Rough figures, taken from calculations and perturbed at random

At the approximate HSE06 level, a H atom at an interstitial site beside Si on the Hf site in polar orthorhombic HfO2 shows a binding energy (positive if they attract) (between neutral defects) of 0.93 eV.
At the approximate HSE06 level, a nearest-neighbor pair of As on the N site and Al at a Ga site in wurtzite GaN shows a reaction energy gain for Al_Ga(0) + As_N(+1) + h⁺ → Al_Ga–As_N(+2) of -0.25 eV.